Estimates from a network trained on simulations for known or invented materials (not calculations)

When Pb<sub>93</sub>Ag<sub>4</sub>Sb<sub>3</sub> metallic glass is calculated with ML-r2SCAN+rVV10 (remark: a learned potential made the glass), the energy of formation is -0.02 eV/atom.
When a-Ge<sub>35</sub>Se<sub>65</sub> is calculated with ML-r2SCAN+rVV10 (remark: a learned potential made the glass), the energy of formation is -0.19 eV/atom.
We ran ML-r2SCAN+rVV10 on a-(La<sub>2</sub>O<sub>3</sub>)<sub>0.724</sub>(CaO)<sub>0.276</sub> (remark: a learned potential made the glass) and found that its energy of formation is -3.55 eV/atom.
When a-Ga<sub>17</sub>Si<sub>23</sub>Te<sub>41</sub>Se<sub>19</sub> is calculated with ML-r2SCAN+rVV10 (remark: a learned potential made the glass), the energy of formation is -0.19 eV/atom.
When Pb<sub>79</sub>Ag<sub>10</sub>Ge<sub>11</sub> metallic glass is calculated with ML-r2SCAN+rVV10 (remark: a learned potential made the glass), the energy of formation is 0.06 eV/atom.
We ran ML-r2SCAN+rVV10 on a-Ge<sub>0.53</sub>Ti<sub>0.28</sub>Al<sub>0.19</sub>O<sub>1.181</sub>N<sub>0.482</sub> (remark: a learned potential made the glass) and found that its energy of formation is -1.95 eV/atom.
When amorphous In69As31 oxide is calculated with ML-r2SCAN+rVV10 (remark: a learned potential made the glass), the energy of formation is -1.78 eV/atom.
We ran ML-r2SCAN+rVV10 on a-Si<sub>0.41</sub>B<sub>0.24</sub>Al<sub>0.18</sub>La<sub>0.17</sub>O<sub>1.117</sub>N<sub>0.392</sub> (remark: a learned potential made the glass) and found that its energy of formation is -2.55 eV/atom.
When a-C<sub>59</sub>H<sub>41</sub> (at.%, ρ = 1.827 g/cm³) is calculated with ML-r2SCAN+rVV10 (remark: a learned potential made the glass), the energy of formation is 0.16 eV/atom.
We ran ML-r2SCAN+rVV10 on a-(SiO<sub>2</sub>)<sub>0.471</sub>(B<sub>2</sub>O<sub>3</sub>)<sub>0.159</sub>(TiO<sub>2</sub>)<sub>0.255</sub>(Ta<sub>2</sub>O<sub>5</sub>)<sub>0.115</sub> (remark: a learned potential made the glass) and found that its energy of formation is -2.92 eV/atom.
When amorphous B57Al43 oxide is calculated with ML-r2SCAN+rVV10 (remark: a learned potential made the glass), the energy of formation is -2.80 eV/atom.
When amorphous Co82Hf11Al7 is calculated with ML-DFT-r2SCAN (remark: a learned potential made the glass), the energy of formation is -0.04 eV/atom.